Approximate values from a learned model for real and hypothetical materials (not first-principles results)

Calculations on Er(TeO3)F (space group P2_1/c) with ML-HSE06 yield a birefringence of 0.139.
Calculations on Cs6Rb9Y5Sc10Se30 (space group P21) with ML-r2SCAN + spin-orbit coupling yield a valence spin splitting of 0.04 meV.
Calculations on Si0.09375Ge0.90625/Al0.8125Ga0.1875As0.75Sb0.25 on In0.625Ga0.375P(110) with ML-HSE06 + spin-orbit coupling yield a predicted second layer's gap of 1.42 eV.
Calculations on CoMg2Zn (space group Pmmm) with ML-r2SCAN yield a resistivity times mean free path along best axis of 17.3 ×10⁻¹⁶ Ω m².